Fd-3m CoAl2O4 (100) with a Fm-3m Cs2PtCl6 (110) overlayer was studied in ML-r²SCAN+rVV10, where its shortest distance across the interface equals 2.30 Å.
Fm-3m PbS (100) with a P-3m1 AgScSe2 (0001) overlayer was studied in ML-r²SCAN+rVV10, where its shortest distance across the interface equals 2.53 Å.
Within ML-r²SCAN+rVV10, I-42d CuGaSe2 (110) with a P-3m1 Ho2O2Se (01-11) overlayer, fit 2 is found to have a shortest distance across the interface of 1.93 Å.
Within ML-r²SCAN+rVV10, Fm-3m Co2MnAl (111) with a P63/mmc Pt2Si3 (0001) overlayer is found to have a shortest distance across the interface of 2.20 Å.
P63/mmc BaAgSb (10-12) with an Ia-3 La2O3 (110) overlayer was studied in ML-r²SCAN+rVV10, where its shortest distance across the interface equals 2.29 Å.
I41/amd TaBO4 (110) with a F-43m ZnS (110) overlayer was studied in ML-r²SCAN+rVV10, where its shortest distance across the interface equals 2.04 Å.
Within ML-r²SCAN+rVV10, Ia-3 Dy2O3 (110) with a P63/mmc NbSe2 (0001) overlayer is found to have a shortest distance across the interface of 2.92 Å.
Within ML-r²SCAN+rVV10, P42/mnm RuO2 (100) with an Amm2 BaTiO3 (100) overlayer is found to have a shortest distance across the interface of 1.90 Å.
Fm-3m Mg2Ge (110) with a Fm-3m La (111) overlayer was studied in ML-r²SCAN+rVV10, where its shortest distance across the interface equals 3.03 Å.
P-3m1 SrMg2Sb2 (0001) with a R-3c Al2O3 (0001) overlayer, fit 2 was studied in ML-r²SCAN+rVV10, where its shortest distance across the interface equals 2.08 Å.
Pm-3m CuAu3 (110) with a Fm-3m Al (110) overlayer was studied in ML-r²SCAN+rVV10, where its shortest distance across the interface equals 2.47 Å.
Within ML-r²SCAN+rVV10, P42/nmc HfO2(001) on I-42d CuBS2(103), fit 2 is found to have a shortest distance across the interface of 1.61 Å.
P63/mmc Pr (0001) with an I4/mcm SrS2 (112) overlayer was studied in ML-r²SCAN+rVV10, where its shortest distance across the interface equals 2.73 Å.
I41/amd YPO4 (100) with a P6/mmm ScB2 (10-11) overlayer was studied in ML-r²SCAN+rVV10, where its shortest distance across the interface equals 1.70 Å.
Ia-3 La2O3(110) on R3m InSe(0001) was studied in ML-r²SCAN+rVV10, where its shortest distance across the interface equals 3.11 Å.
Within ML-r²SCAN+rVV10, Pna21 CdP2 (100) with a P63/mmc MnTe (10-12) overlayer is found to have a shortest distance across the interface of 2.50 Å.